The (101) surface of CaSe2 in I4/mcm was studied in ML-r2SCAN+rVV10, where its valence band maximum below the vacuum level equals 4.73 eV.

Within ML-r2SCAN meta-GGA, a (1 1 0) slab of beryllium silicon nitride (BeSiN2) in P41212, no. 92 is found to have a valence band maximum below the vacuum level of 6.11 eV.

the RhAsSe(1 1 2) surface in Pca21, no. 29 was studied in ML-r2SCAN meta-GGA, where its valence band maximum below the vacuum level equals 5.12 eV.

Within ML-r2SCAN meta-GGA, a (3 3 1) slab of silver tetrachlorogallate (AgGaCl4) in Cmmm, no. 65 is found to have a valence band maximum below the vacuum level of 6.91 eV.

the NaMgScW4N10(1 5 2) surface in Imm2, no. 44 was studied in ML-r2SCAN meta-GGA, where its valence band maximum below the vacuum level equals 5.18 eV.

The (116) surface of MgBe2O3 in I-4m2 was studied in ML-r2SCAN meta-GGA, where its valence band maximum below the vacuum level equals 6.09 eV.

Within ML-r2SCAN meta-GGA, the (113) surface of Na4SeS in P4/mmm is found to have a valence band maximum below the vacuum level of 4.19 eV.

the SrPb3S4(10-14) surface in R-3m, no. 166 was studied in ML-r2SCAN meta-GGA, where its valence band maximum below the vacuum level equals 4.45 eV.